Compound	Theory	Remark	EF − Ev at the interface [eV]
Pbcn Mo2C(010) on Pmn21 Cu3PSe4(110)	ML-r²SCAN+rVV10 with HSE06 band edges	this method failed a lab check	0.45